Estimated by a model fitted to DFT

* NiSi2(110) (Fm-3m) on top of NdCd(110) (Pm-3m): ML-predicted r²SCAN+rVV10 work per unit area to separate the interface into two free surfaces 2.7 J/m²
* NiGe(101) (Pnma) on top of HfSi(001) (Pnma): ML-predicted r²SCAN+rVV10 work per unit area to separate the interface into two free surfaces 3.1 J/m²